Estimated by a model fitted to DFT

ML-predicted r²SCAN+rVV10 gives the SiSe2(010)/tetragonal GeO2(110) interface a work of separation of 0.27 J/m². ML-predicted r²SCAN+rVV10 gives P63/mmc Re(10-10) on I-42d AgGaSe2(101) (remark: this method failed a lab check: work of separation) a work of separation of 2.26 J/m². ML-predicted r²SCAN+rVV10 predicts that the Ni2In3(10-10)/cubic BN(111)B interface (remark: this method failed a lab check: work of separation) has a work of separation of 3.07 J/m². ML-predicted r²SCAN+rVV10 gives the interface between In(101) and zircon-type YPO4(100) (remark: this method failed a lab check: a work of adhesion's change between two substrates) a work of separation of 0.47 J/m². ML-predicted r²SCAN+rVV10 predicts that Pnnm CaBr2(010) on Immm Sr2PdO3(001) has a work of separation of 0.26 J/m². ML-predicted r²SCAN+rVV10 predicts that Im-3m Nb(100) on I-42d CuAlSe2(110) (remark: this method failed a lab check: work of separation) has a work of separation of 2.67 J/m². ML-predicted r²SCAN+rVV10 predicts that the Co2MnGa(110)/Rb2PbCl6(110) interface (remark: this method failed a lab check: work of separation) has a work of separation of 1.6 J/m². ML-predicted r²SCAN+rVV10 predicts that the Bi2Ir2O7(111)/TiGa3(112) interface has a work of separation of 2.38 J/m². ML-predicted r²SCAN+rVV10 gives Amm2 BaTiO3(010) on F-43m InP(100) a work of separation of 0.81 J/m². ML-predicted r²SCAN+rVV10 gives the Be(0001)/Ca(100) interface a work of separation of 2.01 J/m². ML-predicted r²SCAN+rVV10 gives the V2AlC(0001)/ScTaO4(010) interface (remark: this method failed a lab check: work of separation) a work of separation of 2.04 J/m². ML-predicted r²SCAN+rVV10 gives the interface between Ti(0001) and molybdenum disilicide-type WSi2(101) (remark: this method has passed no lab check, and failed one on pairs that react) a work of separation of 4.52 J/m².